Output of a DFT surrogate (not first-principles results)

Formula & Space group & Theory & Predicted E_gap with SO coupling [eV] \\
\hline
Ce2 Gd3 Na6 Pu1 Se12 & No. 15 & ML-r²SCAN & 0.50 \\
As2 Nb1 O10 V1 & No. 15 & ML-HSE & 3.49 \\
Mg1 Mn1 Pt2 & No. 164 & ML-r²SCAN & 0.00 \\
Na4 O5 Rb1 Sb1 & No. 12 & ML-HSE & 3.60 \\